Properties predicted by machine learning for materials that may not exist (not simulated directly)

| Compound | Space group | System | Functional | Surface energy [J/m2] |
|---|---|---|---|---|
| chalcopyrite SnZnSb2(101) | - | - | ML-r2SCAN+rVV10 | 0.67 |
| AuPbNa13(211) | Fd-3m | - | ML-r²SCAN | 0.26 |
| Pa3AsS4Br3Cl(10-1) | P1 | - | ML-r²SCAN | 0.18 |
| In2CaAs2(10-10) | P63/mmc | - | ML-r2SCAN+rVV10 | 0.84 |
| SrCs2Te2(110) | Ibam | - | ML-r²SCAN | 0.15 |
| TaHfCaLiO6(001) | P21/m | - | ML-r²SCAN | 1.05 |
| Pt3Ag(001) | Pmmn | - | ML-GGA-PBEsol | 1.52 |
| Sc12Ni5Pb | Immm | (114) surface | ML-r²SCAN | 1.38 |
| SrLa3Ga8Rh4 | P3m1 | (11-20) surface | ML-r²SCAN | 1.07 |
| BiAu2Ti(21-30) | P63/mmc | - | ML-GGA-PBEsol | 0.92 |
| Mg2Cu2O5 | Pbam | (100) surface | ML-r²SCAN | 1.04 |
| PdSe(0001) | R-3m | - | ML-vdW-DF-cx | 0.35 |
| Al2UO6 | C2/m | (201) surface | ML-r²SCAN | 0.93 |
| NiFeSi2(001) | P21 | - | ML-r²SCAN | 1.96 |
| Ba12Te9SO2 | Pnma | (011) surface | ML-r2SCAN+rVV10 | 0.54 |
| AuCu3Pt2(102) | P4/mmm | - | ML-r²SCAN | 1.64 |